tetragonal Ti2Ge [I4/mcm]'s room-temperature ML-estimated Debye temperature θ_D is 510 K. The ML-estimated Debye temperature θ_D of Hf3Sn is 212 K (room temperature). Does anyone have the ML-estimated Debye temperature θ_D of Ti2SnPt2 handy?
It's 276 kelvin. Right, the ML-estimated Debye temperature of MnSn3Rh is 257 K.